These calculated values have been blurred a little, so none is exact.

For a system consisting of a H–N defect pair (Hᵢ–N_O) in rhombohedral perovskite LaAlO₃, the approximate HSE06 hybrid DFT binding energy Eb (neutral defects, energy cost of separating the pair) is 5.45 eV.
Approximate HSE06 hybrid DFT | La on Hf's site next to Sr on Hf's site in monoclinic HfO2 (P21/c) (remark: the host may rearrange around La_Hf–Sr_Hf(0); the host may rearrange around Sr_Hf(0)) | binding energy Eb (neutral defects, energy cost of separating the pair) | about 1.0 eV
For a P–As defect pair (P_Ge–As_Ge) in diamond-cubic Ge (No. 227), the binding energy Eb (neutral defects, energy cost of separating the pair) expected from approximate HSE06 hybrid DFT is about 0.65 eV.
The value we adopt for the approximate HSE06 hybrid DFT binding energy Eb (neutral defects, energy cost of separating the pair) of a vacancy–Hf defect pair (V_Si–Hf_Si) in β-Si₃N₄ (remark: Hf_Si–v_Si(0) can rearrange into a lower defect; the host may rearrange around Hf_Si–v_Si(0); Hf_Si–v_Si can rearrange into a lower defect; v_Si can rearrange into a lower defect) is 1.78 eV.
